formula; functional; shortest interfacial contact distance [Å]
W(110) [Im-3m] on an YRh2(110) [Fd-3m] substrate; ML-r2SCAN+rVV10; 2.52
Sn(110) [I41/amd] on a LuVO4(110) [I41/amd] substrate; ML-r2SCAN+rVV10; 2.24
P63/mmc Hf(10-11) on F-43m GaAs(100); ML-r2SCAN+rVV10; 2.63
MgTi2O5(001) [Cmcm] on an YGe(010) [Cmcm] substrate; ML-r2SCAN+rVV10; 2.20
LiO(0001) [P63/mmc] on a MoSe2(0001) [P63/mmc] substrate; ML-r2SCAN+rVV10; 2.76
KNO3(11-20) [R3m] on a Sb2Te3(0001) [R-3m] substrate; ML-r2SCAN+rVV10; 3.26
MoS2(0001) [R3m] on an InN(0001)A [P63mc] substrate, lattice match 3; ML-r2SCAN+rVV10; 1.90
Fm-3m TiC(100) on Pm-3m ZrIr3(111); ML-r2SCAN+rVV10; 2.10
WC(11-20) [P-6m2] on a BN(0001) [P63/mmc] substrate; ML-r2SCAN+rVV10; 2.50
Sr(10-10) [P63/mmc] on a ScF3(110) [Pm-3m] substrate; ML-r2SCAN+rVV10; 2.35
NiAl(110) [Pm-3m] on a WSe2(0001) [P63/mmc] substrate, lattice match 2; ML-r2SCAN+rVV10; 2.67
LuMg(110) [Pm-3m] on a SnO2(100) [P42/mnm] substrate; ML-r2SCAN+rVV10; 1.93
Nb4N5(100) [I4/m] on a CsF(110) [Fm-3m] substrate; ML-r2SCAN+rVV10; 2.07
Li2S(111) [Fm-3m] on a GaSe(0001) [P63/mmc] substrate; ML-r2SCAN+rVV10; 2.98
TiSi2(001) [Fddd] on a LaAsTe(100) [Pnma] substrate, lattice match 2; ML-r2SCAN+rVV10; 2.62
I41/amd HfSiO4(100) on I-42m NiSi3P4(102); ML-r2SCAN+rVV10; 1.70
MoS2(0001) [P63/mmc] on a Ba3SiO5(112) [I4/mcm] substrate; ML-r2SCAN+rVV10; 3.15
AlGa3N4(010) [Cm] [wurtzite (11-20)] on a PtSi(101) [Pnma] substrate; ML-r2SCAN+rVV10; 1.77
P-4m2 Si3Ge(110) [diamond structure (100)] on P4/nmm SnO(001); ML-r2SCAN+rVV10; 2.59
P6/mmm AlB2(0001) on F-43m LiZnN(110); ML-r2SCAN+rVV10; 1.66
P63/mmc Ti2AlC(0001) on C2/c ZrMo2O8(001); ML-r2SCAN+rVV10; 1.96
SrHg(110) [Pm-3m] on an InAs(110) [F-43m] substrate, lattice match 2; ML-r2SCAN+rVV10; 2.89
BaTiO3(100) [P4mm] on a GdGaO3(100) [Pnma] substrate; ML-r2SCAN+rVV10; 1.87
Xe(100) [Fm-3m] on a PbSe(100) [Fm-3m] substrate; ML-r2SCAN+rVV10; 3.86